the (221) cubic Pu3Ga surface was studied in ML-r²SCAN, where its work function Φ equals 3.01 eV.
Within ML-r²SCAN, the (41-50) Ca2Mg12Pt7 surface (P-6) is found to have an E_surf of 1.04 J/m2.